Machine-learning estimates, not calculations

Q: What does surrogate r²SCAN give for migration of the nickel interstitial in diamond-cubic germanium (#227) (2+ charge state)?
A: The migration barrier is 0.41 eV.

Task: estimate the ML-HSE result for sulfur replacing silicon paired with gallium replacing silicon in 4H-silicon carbide (#186).
Answer: E_bind for Ga_Si′ + S_Si× → (Ga_Si–S_Si)′ (positive if bound) 0.21 eV

Q: What does ML-predicted r²SCAN give for migration of the tungsten interstitial in α-quartz germanium oxide (#152) (3+ charge state)?
A: The migration barrier is 1.16 eV.

Q: What does ML-predicted HSE give for Ba on Zr's site next to Ca on Zr's site in monoclinic ZrO2 (P21/c)?
A: The E_bind for Ba_Zr• + Ca_Zr× → (Ba_Zr–Ca_Zr)• (positive if bound) is 1.45 eV.

Q: What does ML-predicted HSE give for Br on O's site next to interstitial O in HfO2 (Pca21) (remark: shallow levels aren't counted)?
A: The ε(-/3-) − E_v is 5.39 eV.

Task: estimate the ML-HSE result for Pt migration by the interstitial mechanism in C (Fd-3m) (diamond-cubic, charge +2).
Answer: migration barrier 4.43 eV

Q: What does ML-estimated HSE give for zinc replacing gallium paired with silicon replacing nitrogen in hexagonal gallium(III) nitride (remark: shallow levels aren't counted)?
A: The ε(2+/0) − E_v is 1.09 eV.

Q: What does ML-estimated HSE give for fluorine replacing phosphorus paired with chlorine replacing phosphorus in zinc blende indium(III) phosphide (#216)?
A: The E_bind for Cl_P•• + F_P•• → (Cl_P–F_P)•••• (positive if bound) is -0.79 eV.

Task: estimate the ML-predicted HSE result for Bi on Si's site next to Ru on Ge's site in zinc-blende SiGe (F-43m) (an ordered alloy).
Answer: E_bind for Bi_Si• + Ru_Ge•• → (Bi_Si–Ru_Ge)••• (positive if bound) -0.13 eV

Task: estimate the surrogate HSE result for B on N's site next to Re on B's site in h-BN (P63/mmc) (remark: shallow levels aren't counted).
Answer: E_c − ε(0/-) 1.32 eV

Task: estimate the estimated HSE result for fluorine in an interstitial position paired with phosphorus replacing oxygen in alpha-aluminium oxide (#167) (remark: shallow levels aren't counted).
Answer: ε(+/0) − E_v 2.72 eV

Q: What does ML-estimated HSE give for fluorine replacing oxygen paired with carbon replacing oxygen in bixbyite yttrium(III) oxide (remark: shallow levels aren't counted)?
A: The ε(7+/5+) − E_v is 1.85 eV.